# ML estimates for possibly hypothetical materials (not calculations)

We ran ML-HSE06, on the structure from r2SCAN+U on Na2KTiF6 (P2_1/c) and found that its high-frequency relative permittivity is 1.95.

When monolayer ZrNCl on Re(0001) is calculated with ML-r2SCAN+rVV10 with HSE06 band edges (remark: this method failed a lab check), the φ_Bn is 0.08 eV.

When CdO(100)/CuInSe2(101) is calculated with ML-r2SCAN+rVV10 (remark: this method failed a lab check), the separation work is 0.65 J m⁻².

We ran ML-DFT (r2SCAN) on Ca4Ga2Sn5 (P2/m) and found that its E_f is -0.53 eV atom⁻¹.

When melt-quenched amorphous MgSiAlOx (Mg:Si:Al = 47:44:9) is calculated with ML-r2SCAN with HSE06's shift (remark: a learned potential made the glass; this method failed a lab check), the estimated Tauc gap is 5.79 eV.

When a (31-1) slab of CsAlI4 (C2/c) is calculated with an ML model of the study of adsorption in HSE06+D4 (starting from r2SCAN+rVV10's structures), the energy of adsorption of CO from the D4-corrected HSE06 hybrid functional is -0.23 eV.

We ran ML-r2SCAN+rVV10 on melt-quenched amorphous SiYAlBOx (Si:Y:Al:B = 65:15:13:7) (remark: a learned potential made the glass) and found that its material density is 2.78 g/cm³.

We ran ML-r2SCAN on a learned potential's paths on O migration by the vacancy mechanism in Fe2O3 (P4mm) (charge: -2, path: the easiest) and found that its migration energy barrier is 0.86 eV.

We ran ML-r2SCAN+D3 on amorphous Ge39As16Te45 (remark: a learned potential made the glass) and found that its estimated electronic gap not counting tail states is 0.98 eV.

We ran ML-DFT (r2SCAN) on Al as a dilute alloying solute in body-centered cubic Ta and found that its dissolution energy from the elemental solute is -0.41 eV.

When a Cr_Si center in CuSi3P3IO15 (P-1) is calculated with ML-hybrid DFT (HSE06) (remark: further charges may be stable), the (0/−) acceptor level above the valence band is 1.40 eV.

When amorphous Co62B15Fe9Ta14 is calculated with ML-DFT (r2SCAN) (remark: a learned potential made the glass), the ΔE_f is 0.00 eV atom⁻¹.